Within ML-r²SCAN, the a-SiO2/a-HfO2 heterostructure with a ternary oxide interlayer of 75 cation% Ba and 25 cation% B (remark: a learned potential made the glass; this method failed a lab check; the HfO2 is largely crystalline) is found to have a Vth change of -1.221 V.
crystalline Hf3TaN4 in contact with a-Al2O3 was studied in ML-r²SCAN (remark: a learned potential made the glass), where its unrelaxed work of separation equals 0.98 J m-2.